A fitted model's guesses for materials that may not exist (not simulated directly):

With ML-r2SCAN with HSE06 band edges, we obtain for K on Ba's site in BaW2TeO9 [P21] (in the growth that favours it most) (remark: further charges may be stable) an E_form (EF at midgap) of 0.42 eV.
Calculations on La3 Li3 Na3 Nb2 O15 V1 [Imm2, #44] with ML-HSE06 yield an electronic contribution to the dielectric constant of 3.56.
With ML-r²SCAN, we obtain for the (101̄4) facet of C1 Mg1 O4 Pa2 [R3̄m, #166] an IP of 4.05 eV.
Calculations on Au4 Cs1 K1 P2 [I4̄m2, #119] with ML-r2SCAN+rVV10 yield a hole eff. mass of 0.52 m_e.
Calculations on Ac3 B2 Br24 Cu3 Rb3 [R3m, #160] with ML-r2SCAN+rVV10 yield an estimated band gap Eg of 0.34 eV.
Calculations on Cr1 In3 S16 Sb3 Sn1 [C2/m, #12] with ML-HSE06 yield an estimated band gap Eg of 0.62 eV.
Calculations on an AlAs₀.₆₈₇₅P₀.₃₁₂₅/In₀.₁₈₇₅Al₀.₀₆₂₅Ga₀.₇₅As₀.₃₇₅P₀.₆₂₅ heterostructure, pseudomorphic on GaAs₀.₉₃₇₅Sb₀.₀₆₂₅(001) with ML-HSE06 + SOC (remark: this method failed a lab check) yield a valence band offset ΔEv (positive if lower in In₀.₁₈₇₅Al₀.₀₆₂₅Ga₀.₇₅As₀.₃₇₅P₀.₆₂₅) of -0.40 eV.
With ML-r2SCAN+rVV10, we obtain for Al3Sc(111) on MoSi2(101) (molybdenum disilicide structure) (remark: this method failed a lab check) a work of separation of 2.77 J/m^2.
Calculations on the Ga–S exchange defect in AgGaGeS₄ (silver gallium germanium sulfide) [I4̄, #82] (charge: 0) with ML-r2SCAN+rVV10 yield an energy cost of swapping two nearby atoms of 4.69 eV.
With ML-r2SCAN+rVV10, we obtain for Mg7Sn2Sb2 [Fd-3m] an incompressibility of 44.6 GPa.
With ML-r2SCAN+rVV10, we obtain for amorphous Mo86Ti14 oxynitride with 49% N (remark: a learned potential made the glass) a volumetric mass density of 5.64 g/cm^3.
Calculations on Cs6 Mn2 O25 Rb4 Re3 [P2₁, #4] with ML-r²SCAN yield an incompressibility of 20.3 GPa.
With ML-r²SCAN, we obtain for Ca1 Ge4 In3 [I4̄m2, #119] an estimated band gap Eg of 0.00 eV.
With ML-r2SCAN+rVV10, we obtain for a neutral Se-site vacancy in Ge8 O1 Se7 [P1̄, #2] (Se-rich) an energy of formation of 2.34 eV.
With ML-r2SCAN+rVV10, we obtain for amorphous Si59Mg18Sn12Nb11 oxide (remark: a learned potential made the glass) a volumetric mass density of 3.20 g/cm^3.
Calculations on double-layer FePSe₃ with ML-r2SCAN+rVV10 (remark: this method failed a lab check) yield a work of separation of 0.276 J/m^2.
With ML-r²SCAN, we obtain for the (213̄4) facet of Al1 Lu3 O6 [R3̄, #148] a surface energy σ of 1.51 J/m^2.
Calculations on the (001) facet of Cu1 Pt1 Ti2 [P2₁/m, #11] with ML-PBEsol yield a work function Φ of 4.23 eV.
Calculations on a β-Al₁.₂₅In₀.₂₅Ga₀.₅O₃/β-Al₁.₅In₀.₅O₃ heterostructure, pseudomorphic on β-Al₀.₅Ga₁.₅O₃(001) with an ML model of a dielectric-dependent hybrid + SOC (remark: this method failed a lab check) yield a conduction band offset ΔEc (positive if lower in β-Al₁.₂₅In₀.₂₅Ga₀.₅O₃) of 0.12 eV.
Calculations on In(101) on YAlO3(001) (orthorhombic perovskite structure) with ML-r2SCAN+rVV10 with HSE06 band edges yield a ΦBn of 3.24 eV.
Calculations on silicon aluminum tantalum oxide glass (Si₀.₆₄Al₀.₂₁Ta₀.₁₅O₁.₉₇) with an ML model of a learned potential yield a volumetric mass density of 3.01 g/cm^3.
With ML-r2SCAN with HSE06's shift, we obtain for amorphous Sb19In11Se55S15 (remark: a learned potential made the glass; this method failed a lab check) an estimated Tauc-plot optical bandgap of 1.30 eV.
With ML-r2SCAN+rVV10, we obtain for Pt₃Sn(111)/Sr-ended strontium hafnate (101) (remark: this method failed a lab check) a work of separation of 1.21 J/m^2.
With ML-r²SCAN, we obtain for a neutral Mg vacancy in MgNi2Ge [P63/mmc] (Mg-rich) an energy of formation of 2.07 eV.